A fitted model's guesses (not calculations)

La2Pd5Zn5 (Pmmm) by ML-r²SCAN → ωp 4.60 eV